Machine-learning estimates, not calculations

At the ML-predicted r²SCAN+rVV10 level, BaSrTi2O6(110) [I4mm] [perovskite (100)] with a Pd7Se2(10-1) [P2_1/c] overlayer (remark: this method failed a lab check: work of separation) shows an ideal work of separation of 1.24 J/m².

At the ML-predicted r²SCAN+rVV10 level, CaWO4(101) [I4_1/a] with a LaSb(100) [Fm-3m] overlayer (remark: this method failed a lab check: work of separation) shows an ideal work of separation of 0.75 J/m².

According to ML-predicted r²SCAN+rVV10, Pt(001) on HfSi(111) (FeB structure) (remark: this method has passed no lab check, and failed one on pairs that react) has an ideal work of separation of 5.11 J/m².

At the ML-predicted r²SCAN+rVV10 level, the ε-TaN-structured TaN(10−11)–Pt(001) interface (remark: this method has passed no lab check, and failed one on pairs that react) shows an ideal work of separation of 4.11 J/m².

At the ML-predicted r²SCAN+rVV10 level, Fe2O3(10-11) [R-3c] with an AgTaF6(001) [P4_2/mcm] overlayer shows an ideal work of separation of 1 J/m².

According to ML-predicted r²SCAN+rVV10, Fd-3m MgCu2(111) on Pm-3m Sc3InN(110) has an ideal work of separation of 2.49 J/m².

According to ML-predicted r²SCAN+rVV10, Ba5Ta4O15(0001) [P-3m1] with an Ag(111) [Fm-3m] overlayer (remark: this method failed a lab check: work of separation) has an ideal work of separation of 0.55 J/m².

According to ML-predicted r²SCAN+rVV10, TmMg(100) [Pm-3m] with a Ti(10-10) [P6_3/mmc] overlayer has an ideal work of separation of 2.85 J/m².